| crystal | symmetry | case | method | remark | result |
|---|---|---|---|---|---|
| tetragonal Al1 Ca1 Pt2 Zn1 | I-4m2 | - | ML-DFT (r2SCAN) | - | volume-normalised absorption cross-section of a small spherical particle in water over 400–700 nm 22.3 μm²/μm³ |
| orthorhombic B4 S7 Sr1 | Pmn21 | - | ML-DFT (r2SCAN) | - | maximum e_33 over all directions 0.19 C/m2 |
| hexagonal Be4 Mo1 O7 | P63mc | - | ML-DFT (r2SCAN) | - | calculated density 3.97 g/cm^3 |
| Tm15Co20Rb13 | F-43m | neutral Rb vacancy | ML-DFT (r2SCAN) | 4f moments left out | M_tot(with vacancy) − M_tot(pristine) 0.260 μ_B |
| K2CrO4 | Pnma | - | ML-r²SCAN shifted to the HSE06 gap | - | refractive index n (λ → ∞) 1.83 |
| orthorhombic Ba1 Ca1 Sn1 | Pnma | - | ML-DFT (r2SCAN) | - | highest Γ-point LO phonon wavenumber 178 cm-1 |
| monoclinic Co1 O5 Sr4 | C2/m | - | ML-DFT (r2SCAN) | - | energy of the lowest non-ferromagnetic order relative to the ferromagnetic state -4 meV per magnetic atom |
| triclinic Al1 Cu1 Ni2 Ti2 | P1 | - | ML-DFT (r2SCAN) | - | R at λ = 450 nm 52.9 % |
| tetragonal Mg1 P4 Si2 Zn1 | I-4 | - | ML-DD-r²SCANH with spin-orbit coupling | - | excess of the smallest direct bandgap over the fundamental bandgap at the DD-r2SCANH level 0.000 eV |
| triclinic Cr1 K2 Mo1 N4 | P1 | - | ML-DFT (r2SCAN) | - | predicted E_gap with SO coupling 0.40 eV |
| orthorhombic C1 Ge3 Mn5 Tc3 | Aea2 | - | ML-DFT (r2SCAN) | - | Young's modulus of elasticity 180 GPa |
| monoclinic Au1 S3 U1 | P21/m | - | ML-r²SCAN+rVV10 | - | wavelength of the reflectance dip 532 nm |